Estimated by a model fitted to DFT

Ag_Al–W_Al in alpha-Al2O3 (#167) was studied in surrogate HSE06, where its binding energy (positive if they attract) (Ag_Al(0) + W_Al(+3) → Ag_Al–W_Al(+3)) equals 0.41 eV.